ML-r2SCAN+rVV10 gives C₈H₆Br₂CuN₂ (C2/m) a m_e* of 15.0 m_0.